Machine-learning estimates, not calculations

- Pt2Si(100) [I4/mmm] covered by ScSi(010) [Cmcm]: estimated r2SCAN+rVV10 separation work 3.19 J m⁻²